Output of a DFT surrogate for materials that may not exist

Q: What does ML-r2SCAN+rVV10 give for BaCuTe2 [P21/c]?
A: The magnetic moment is 0.00 Bohr magnetons per atom.

Q: What does ML-r2SCANh give for Ca3O3V [Cmcm, #63]?
A: The estimated lowest direct bandgap is 1.4 eV.